Estimates, from a fitted model

Table. ML-estimated melting point [kelvins].
Bi3Li2PO8 = 1130
BNiSn = 1250
F8Hg3Na = 813
Mn1.77Cd1.23P2 = 1282
Fe3YP4 = 1602
Na0.96K0.04Br = 980
Pd2SrO4 = 1487
GaLiBaF6 = 1101
Co2Na2Si2O7 = 1414
CoTa2Se6 = 1467
monoclinic V10C4 (P21/c, No. 14) = 2211
HgRb2I4 = 635
In9Co8Gd26 = 1160
SrKSb = 1344
cubic Pd2Y (Fd-3m, No. 227) = 1788
Cd11Ge8 = 616